crystal & symmetry & functional & second-order elastic constant C66 [GPa] \\
\hline
orthorhombic ZnGe & Imm2 & ML-DFT (r2SCAN) & 28.8 \\
monoclinic C2H9Br2NNiO4 & P21 & ML-r2SCAN+U+rVV10 & 12.2 \\
orthorhombic Ca2Ba3 & Cmcm & ML-DFT (r2SCAN) & 7.5 \\
orthorhombic AgPdMg & Cmcm & ML-DFT (r2SCAN) & 48.2 \\
tetragonal AuSr4Al5 & P4/mmm & ML-DFT (r2SCAN) & 30.6 \\
tetragonal Au2PtY3 & P4/mmm & ML-DFT (r2SCAN) & 35.7 \\
Sr3Sc18Ga8Ir3 & Pmmm & ML-DFT (r2SCAN) & 48.5 \\
orthorhombic Au4Li2S3 & Pmmn & ML-DFT (r2SCAN) & 13.4 \\
monoclinic CoMgSi2O6 & C2/c & ML-r2SCAN+U & 70.4 \\
monoclinic As5P8 & C2/m & ML-DFT (r2SCAN) & 16.2 \\
triclinic C3H6LiS7P & P-1 & ML-r2SCAN+rVV10 & 5.4 \\
SrLaCuAlO5 & Pbcm & ML-DFT (r2SCAN) & 64.6 \\